ML-r2SCAN+rVV10 predicts that monolayer MoSe2 on NiSi2(110) has a unrelaxed work of separation of 0.37 J/m².
ML-r2SCAN predicts that Pd5B2 on ZnS(110) has an interface energy of 1.05 J/m².